# Output of a DFT surrogate for materials that may not exist (not first-principles results)

F₈Rb₅Tl in I-4 was studied in ML-r²SCAN, where its first moment of the normalized phonon density of states equals 157 cm⁻¹.